# Output of a DFT surrogate for known or invented materials (not first-principles results)

[ML-r²SCAN] Zr0.69P0.12Ta0.1Co0.09 glass (remark: a learned potential made the glass): ρ = 7.43 g/cm3
[ML-r²SCAN] Na2ZrTeO6 (space group R3c): clamped-ion dielectric permittivity ε(∞) = 3.73